Approximate values from a learned model (not simulated directly):

YbIr4PbO13 (space group C2) was studied in ML-r²SCAN, where its modulus of rigidity equals 76 GPa.
LaPd2 (space group I4/mmm) was studied in ML-r²SCAN, where its modulus of rigidity equals 26.3 GPa.
AsHf3Y2 (space group P6_3/mmc) was studied in ML-r²SCAN, where its modulus of rigidity equals 48.0 GPa.
H2K2SSe (space group Pm) was studied in ML-r²SCAN, where its modulus of rigidity equals 6.5 GPa.
Ba2Bi2O7 (space group Imma) was studied in ML-r²SCAN, where its modulus of rigidity equals 57 GPa.
Within ML-r²SCAN, Bi6S5Sb (space group R-3m) is found to have a modulus of rigidity of 14.2 GPa.
Ni8Sc3Zn (space group R3m) was studied in ML-r²SCAN, where its modulus of rigidity equals 68 GPa.
SrPt4Ag (space group F-43m) was studied in ML-r²SCAN, where its modulus of rigidity equals 63 GPa.
BBi4C3Ce9Ni (space group R3) was studied in ML-r2SCAN+rVV10, where its modulus of rigidity equals 32.1 GPa.
Within ML-r2SCAN+rVV10, AgInS4Si (space group I-4) is found to have a modulus of rigidity of 16.4 GPa.
Within ML-r²SCAN, As2Cr (space group C2/m) is found to have a modulus of rigidity of 64 GPa.
Within ML-r²SCAN, Cr4Hf2Ta3V3Zr2 (space group C2/m) is found to have a modulus of rigidity of 48.3 GPa.